Estimates, from a fitted model

Columns: ML-estimated hardness [gigapascals]; ML-estimated bulk modulus [GPa]; ML-estimated thermal conductivity κ [W/mK]
Ir0.1053Ti0.9477Al1.938Si0.009 [I41/amd] is 5.3 120 19.8
Mn2MoB4 is 17.1 240 29.9
Ag<sub>3</sub>SbO<sub>3</sub> is 2.25 43 0.67
antimony pentafluoride (SbF<sub>5</sub>) is 1.45 14 2.57
LiBrO<sub>3</sub> is 2.56 30 1.43
CePt<sub>2.92</sub>I<sub>0.08</sub> is 4.04 160 3.72
Tm2CdGe2 is 4.37 80 15.2
NaCr<sub>3</sub>Cl<sub>10</sub> is 1.81 21 1.41
ZnTm<sub>5</sub>Pt<sub>3</sub> is 4.59 100 11.0
Mn2.06Al0.6Rh5B2 is 7.1 220 13.4
LuPRh3 [No. 221] is 5.2 190 7.5
ClDyMoO<sub>4</sub> is 3.63 64 3.07
Ga2Sb2Te3PdSe is 1.93 45 0.75
TlOF is 2.86 120 3.08
Co<sub>1.9</sub>Cr<sub>0.1</sub>FeGe [Fm-3m, #225] is 6.1 210 43.1
Ti<sub>0.61</sub>Nb<sub>0.39</sub> is 2.80 120 12.6
Lu2EuRu2O8 is 12.2 190 3.22
MgN is 7.5 110 10.7
Ir0.43Ru0.57 is 3.45 330 85
CaP<sub>2</sub> is 4.64 50 2.90
Zn<sub>3</sub>Si<sub>6</sub>Br<sub>15</sub>N<sub>5</sub> is 1.65 17 1.25
Ta<sub>4</sub>AlP<sub>8</sub> is 9.8 160 4.38
GdCd3 is 1.67 59 24.6
Nd<sub>3</sub>Fe<sub>4</sub>Ge<sub>4</sub> is 5.0 100 3.77
N<sub>3</sub>Sn is 6.5 70 14.0
Mg<sub>2</sub>SnSe<sub>4</sub> is 2.24 43 1.33
Al<sub>3</sub>Tl<sub>2</sub>HO<sub>8</sub> is 8.6 160 3.48
Bi<sub>2</sub>Ni is 2.18 54 17.7
Mn<sub>2</sub>Si [Pnma, #62] is 11.0 150 8.1
MoFe<sub>2</sub>Ni<sub>4</sub> is 4.34 200 21.1
FeIrNiPt is 2.27 240 40.0
Na2Ce7 is 0.466 17 8.2